ML estimates (not first-principles results).

crystal & symmetry & system & method & result \\
\hline
In2Al3As5 & P63mc & temperature: 300 & ML-r²SCAN & isotopically pure average lattice thermal conductivity at 300 K (r2SCAN, BTE) 21.1 W/m·K \\
CsPO3 & No. 88 & - & ML-r²SCAN & isotopically pure average lattice thermal conductivity at 300 K (r2SCAN, BTE) 0.67 W/m·K \\
K2Zn3Te4 & No. 72 & - & ML-r²SCAN & isotopically pure average lattice thermal conductivity at 300 K (r2SCAN, BTE) 0.72 W/m·K \\
AlSbO4 & No. 12 & at a temperature of 300 K & ML-r²SCAN & lattice thermal conductivity κl in the absence of isotopic disorder 29.4 W/m·K \\
ordered CaSiAs2Se2.4S3.6 & No. 2 & temperature: 300 & ML-r²SCAN & isotopically pure average lattice thermal conductivity at 300 K (r2SCAN, BTE) 0.57 W/m·K \\
Lu3YC3 & No. 161 & temperature: 300 & ML-r²SCAN & isotopically pure average lattice thermal conductivity at 300 K (r2SCAN, BTE) 4.0 W/m·K \\
Ta9S7Cl3O14 & No. 65 & temperature: 300 & ML-r²SCAN & isotopically pure average lattice thermal conductivity at 300 K (r2SCAN, BTE) 8.2 W/m·K \\
BeScSiN3 & No. 4 & temperature: 300 & ML-r²SCAN & isotopically pure average lattice thermal conductivity at 300 K (r2SCAN, BTE) 20.6 W/m·K \\
ThMg2TiO6 & No. 2 & - & ML-r²SCAN & isotopically pure average lattice thermal conductivity at 300 K (r2SCAN, BTE) 4.4 W/m·K \\
SrBiO2Br & Cmcm & at 300 K & ML-r²SCAN & lattice thermal conductivity κl in the absence of isotopic disorder 3.3 W/m·K \\
AgSnO(VO4) & P42/ncm & at 300 K & ML-r²SCAN & lattice thermal conductivity κl in the absence of isotopic disorder 1.28 W/m·K \\
SrO2·8H2O & No. 13 & at a temperature of 300 K & ML-r²SCAN & lattice thermal conductivity κl in the absence of isotopic disorder 1.81 W/m·K \\